Surrogate-model predictions

- Si-I, complex formed by a Ni interstitial and vanadium on a lattice site: ML-estimated HSE06 (remark: shallow levels aren't counted) acceptor ionization energy (-1/0) 1.03 eV